These calculated values have been blurred a little, so none is exact

Crystal; Symmetry; System; Method; Acceptor ionization energy (0/-) [eV]
monoclinic HfO2; P21/c, #14; Ta_Hf center; approximate HSE; 5.49